Estimated by a model fitted to DFT

| crystal | case | method | migration barrier [eV] |
|---|---|---|---|
| polar orthorhombic HfO2 | Hf-vacancy-assisted migration of Hf-site In, q = -5 | ML-predicted HSE06 hybrid DFT | 2.48 |